Estimates, from a fitted model

Columns: ML-estimated Debye temperature [K]; ML-estimated volume per atom [Å³/atom]
BaMg2As2 | 318 26.9
MnOsBi3 | 122 24.8
BaY2SrO5 | 408 15.90
PtIr2Si2 | 291 14.12
LaNi2P0.3Ge1.7 | 324 16.95
Hf2ZrNiCa2Al3 | 298 21.2
Ag2B2S5 | 196 18.99
Sr2CaP2 (P21/c) | 283 29.2